Estimates, from a fitted model

For each compound: ML-estimated band gap [eV]; ML-estimated Debye θ [K]; ML-estimated enthalpy of formation [eV/atom]; ML-estimated polycrystalline shear modulus [gigapascals]
Gd₄Te₃Se₄ (C2/m): 0.92 200 -1.76 23.3
KNdSe₄: 1.63 210 -1.34 18.2
BiBr₀.₄₉Cl₀.₅₁O: 2.90 190 -1.30 26.1
EuAsS₃: 1.58 240 -1.15 20.6
BSbTe (P4/nmm): 0.83 250 0.04 32.0
Br₃OV (Pnma): 1.70 140 -1.22 6.1
AgBi2O3Cl: 2.42 180 -1.06 17.1
OsFS (P2₁/c): 1.29 300 -0.95 52
Ba2FeO3Br: 2.33 270 -2.57 28.2
Cs₂RbBiCl₆: 3.34 140 -1.79 7.7
BeGeSb₂: 0.70 310 0.00 37.4
CuAl₀.₉In₀.₁Te₂ (I-42d): 1.96 230 -0.45 23.4
Zn₄BeTe₅: 2.59 240 -0.56 26.4
HgBiO₂F: 2.69 190 -1.27 23.7
Cu₄S₂.₄As₀.₆: 1.52 260 -0.25 27.9
Rb₂SnBr₅.₇I₀.₃: 2.50 130 -1.41 6.4
NaBe₄Sb₀.₈₅Bi₀.₁₅O₇: 4.43 710 -2.58 92
Al₀.₆₄In₀.₁₁₇La₀.₀₁₃Ga₀.₂₃N: 4.17 700 -1.22 106
Ba₈CaTe₄WO₂₄: 3.72 350 -2.50 46.1
PO₉CdC₃Cl₂: 5.56 290 -1.54 13.9
AgInSeS: 1.60 180 -0.49 14.6
InSe₀.₄₈S₀.₅₂: 1.55 190 -0.65 18.3
Zn₅V₃O₁₂F: 3.19 440 -2.18 42.8
K₃As₀.₆Sb₀.₄: 0.94 190 -0.49 6.9
BiH₂ClO₂: 3.69 230 -1.11 19.0
Sr₃BiSe₃F₃: 1.44 250 -2.58 27.6
dipotassium tetratungstate: 3.32 340 -2.25 54
Ba₃Er₂P₄S₁₃.₆Se₂.₄: 2.93 230 -1.35 17.1
ZnSe₀.₃S₀.₇ (F-43m): 3.20 320 -1.00 32.1
Na3MgB4.75Bi0.25O10: 3.64 480 -2.56 32.4
MgAu₀.₄As₃.₆: 1.01 260 -0.27 26.8
Rb₀.₈Cs₀.₂I: 5.69 110 -1.73 5.6